- Cu4Sr3Si2 (space group C2/m, monoclinic): ML-r2SCAN estimated bandgap energy 0.00 eV
- CrFe3Rh4 (space group Pmma): ML-r2SCAN (remark: without LO-TO splitting) ω_max(Γ) 266 cm⁻¹
- monolayer PbI2 on Ir(111): ML-r²SCAN+rVV10 ideal work of separation (unrelaxed) 0.45 J/m^2
- V3Pd5Zn2 (space group P4/mbm): ML-r2SCAN enthalpy of formation -0.37 eV/atom